Mg1 O6 Si2 V1 [C2/c, monoclinic] | ML-r2SCAN+U (remark: without LO-TO splitting) | highest-frequency Γ mode without LO–TO splitting 1060 cm-1
Cr1 Rb3 S6 Sc2 [C2/m, monoclinic] | ML-r²SCAN (remark: without LO-TO splitting) | highest-frequency Γ mode without LO–TO splitting 334 cm-1
HfTeSe [P4/nmm] | ML-r²SCAN (remark: without LO-TO splitting) | highest-frequency Γ mode without LO–TO splitting 206 cm-1
Cr1 Na1 O8 W2 [P2/c, monoclinic] | ML-r2SCAN+U (remark: without LO-TO splitting) | highest-frequency Γ mode without LO–TO splitting 959 cm-1
SrMnOSe [Cmc21] | ML-r²SCAN (remark: without LO-TO splitting) | highest-frequency Γ mode without LO–TO splitting 561 cm-1
Al2 B3 O12 Sc3 [Ia-3d, cubic] | ML-r²SCAN (remark: without LO-TO splitting) | highest-frequency Γ mode without LO–TO splitting 1112 cm-1
Mn7 O12 Sn1 [Im-3, cubic] | ML-r2SCAN+U (remark: without LO-TO splitting) | highest-frequency Γ mode without LO–TO splitting 587 cm-1
Cu6 Na2 Nd3 O21 Se4 [P2/c, monoclinic] | ML-PBEsol+U (remark: without LO-TO splitting) | highest-frequency Γ mode without LO–TO splitting 779 cm-1